ML estimates for real and hypothetical materials

With ML-r²SCAN+rVV10, we obtain for I41md NbAs(001) on I4/mcm CuAl2(101) a contact potential difference of -0.55 eV.
Calculations on the NiSb2(101)/Au(100) interface with ML-r²SCAN+rVV10 yield a contact potential difference of -0.41 eV.